Within ML-DFT-r2SCAN, V2MnCoFe2Al2 (P-4m2) is found to have an estimated bandgap of 0.00 eV.